Estimates, from a fitted model

Columns: ML-estimated electron effective mass [m₀]; ML-estimated Debye temperature θ_D [kelvin]
HCe1.2C0.8N3 = 11.3 366
Bi2GeB2O8 = 0.72 407
CeIn3Br12 = 8.7 128
Cu0.0294Au0.0006As1.94Te2.94 = 0.118 179
K2RbAg3Se2S = 0.223 189
HgSc2Te4 = 0.240 160
Pb0.98Eu0.02Te (Fm-3m) = 0.057 167
Zn2Ge = 0.140 321
BiSeCl = 0.382 149
CuGeS2 = 0.307 330
CsSe = 0.81 123
BaAlBiO4 (Pccn) = 0.87 293
Cd1.15In0.34B1.36Sn0.15O4 = 0.454 415
GaSe6Y3 = 0.53 248
InRhMg3O6 (R-3m) = 0.474 530
K0.01Rb0.99I = 0.355 108
Zn0.87Cd0.58In1.1Sn0.45O4 (Fd-3m) = 0.219 394
CoScO(FeO3) = 4.84 549
Ag2GeP2 (I-42d) = 0.148 247
SbI (antimony monoiodide) (C2/m) = 0.219 124
Zn2.41Cd1.59Se4 = 0.127 227
GeSb (germanium antimonide) = 0.199 218